| formula | space group | case | functional | remark | result |
|---|---|---|---|---|---|
| Bi4 Li3 Nd2 | No. 14 | (011) face | ML-r2SCAN+rVV10 | - | surface energy 0.73 J/m² |
| Sc2 Se1 Te2 | No. 166 | neutral point defect V(Te), Te-rich | ML-r2SCAN+rVV10 | - | formation energy 2.77 eV |
| TaB2/GaN(0001) | - | - | ML-r2SCAN | - | interface energy -0.04 J/m² |
| Bi0.5Y0.5ScO3/PbHfO3 heterostructure (substrate: PrScO3(001)) | - | - | an ML model of a dielectric-dependent hybrid+SOC | this method failed a lab check | electron barrier from the first layer into the second -0.88 eV |
| Zn2PN3(100)/BaPdS2(110) junction | - | - | ML-r2SCAN+rVV10 with HSE06 band edges | - | valence offset (film less substrate) -0.64 eV |
| amorphous Si85Sc15 oxynitride with 38% N | - | - | ML-r2SCAN | a learned potential made the glass | formation energy -2.22 eV/atom |
| Ca4 Cl4 Cs4 O14 Sn5 | No. 1 | - | ML-r2SCAN+rVV10 | - | hole mass 8.2 m_e |
| F6 Mn2 Ni1 | No. 146 | - | ML-r2SCAN+U and HSE06 | - | electronic permittivity 2.29 |